Within ML-r2SCAN, Re3Ru on amorphous Al2O3 (remark: a learned potential made the glass) is found to have a W<sub>sep</sub> (unrelaxed) of 1.93 J m-2. ScAl<sub>3</sub> deposited on 4H-SiC(000-1) was studied in ML-r2SCAN, where its interfacial energy equals 1.58 J m-2.